ordered Mg$_{0.875}$Cd$_{0.125}$Te$_{0.125}$Se$_{0.875}$ in P1, no. 1 | ML-DFT-HSE06 | predicted energy band gap 3.19 eV
RaSrTa2Ga4O13 in P21 | ML-DFT-HSE06 | predicted energy band gap 5.46 eV
Mn$_8$SnHg$_7$Ag$_{16}$Se$_{32}$ in P$\bar{4}$, no. 81 | ML-HSEsol | predicted energy band gap 0.00 eV
PdFeY$_2$N in P4/mmm, no. 123 | ML-DFT-HSE06 | predicted energy band gap 0.00 eV
FeMnSi$_5$ in P$\bar{1}$, no. 2 | ML-DFT-HSE06 | predicted energy band gap 0.46 eV
CuY$_2$LiGe$_4$O$_{16}$ in P$\bar{1}$, no. 2 | ML-GW (G0W0 from r2SCAN) | predicted energy band gap 2.87 eV
Sn$_3$Y$_4$ in Pnnm, no. 58 | ML-DFT-HSE06 | predicted energy band gap 0.00 eV
Hg$_8$Cd$_7$SrP$_8$Br$_8$ in Imma, no. 74 | ML-DFT-HSE06 | predicted energy band gap 2.12 eV
ordered K$_{0.5}$Li$_{0.5}$TcO$_4$ in C2/m, no. 12 | ML-DFT-HSE06 | predicted energy band gap 4.62 eV
CrV$_2$Tb$_2$Ba$_2$CO$_{14}$ in P2/c, no. 13 | ML-DFT-HSE06 (remark: 4f levels left out) | predicted energy band gap 3.11 eV
SnBe$_{19}$Te$_{20}$ in I$\bar{4}$, no. 82 | ML-GW (G0W0 from r2SCAN) | predicted energy band gap 1.33 eV
BaSr2SbI3 in P4/mmm | ML-DFT-HSE06 | predicted energy band gap 1.62 eV